Estimates from a network trained on simulations for real and hypothetical materials (not simulated directly).

According to ML-r²SCAN with hybrid band edges, amorphous Ba0.6Ge0.4O1.2N0.13 on GaN (remark: a learned potential made the glass; this method failed a lab check) has a conduction-edge offset (insulator relative to the semiconductor) of 1.18 eV.
At the ML-r²SCAN with hybrid band edges level, the interface between a-Tb2Zn2O5 and GaN (remark: a learned potential made the glass; this method failed a lab check; 4f levels left out) shows a conduction-edge offset (insulator relative to the semiconductor) of 0.34 eV.
At the ML-r²SCAN with hybrid band edges level, the interface between a-Y0.9Ge0.1O0.94N0.4 and 1L WSe2 (remark: a learned potential made the glass; this method failed a lab check) shows a conduction-edge offset (insulator relative to the semiconductor) of 2.24 eV.
At the ML-r²SCAN with hybrid band edges level, the interface between a-Er0.7Al0.3O0.91N0.39 and SiGe (remark: a learned potential made the glass; this method failed a lab check; 4f levels left out) shows a conduction-edge offset (insulator relative to the semiconductor) of 1.67 eV.
At the ML-r²SCAN with hybrid band edges level, amorphous Ti0.6P0.4O2.2 on monolayer WS2 (remark: a learned potential made the glass; this method failed a lab check) shows a conduction-edge offset (insulator relative to the semiconductor) of 0.24 eV.
According to ML-r²SCAN with hybrid band edges, the interface between a-Hf0.6Y0.4O1.8 and Ga2AsP (remark: a learned potential made the glass; this method failed a lab check) has a conduction-edge offset (insulator relative to the semiconductor) of 1.63 eV.
According to ML-r²SCAN with hybrid band edges, the interface between a-SmNbO4 and GaN (remark: a learned potential made the glass; this method failed a lab check; 4f levels left out) has a conduction-edge offset (insulator relative to the semiconductor) of 1.18 eV.
At the ML-r²SCAN with hybrid band edges level, amorphous Dy0.8Ta0.2O1.7 on Ge (remark: a learned potential made the glass; this method failed a lab check; 4f levels left out) shows a conduction-edge offset (insulator relative to the semiconductor) of 2.57 eV.